ML-DFT (r2SCAN) gives a (110)-oriented surface of orthorhombic Li₃BiO₄ (Pmn2₁) (from the bulk band edges) an ionization potential of 6.5 eV.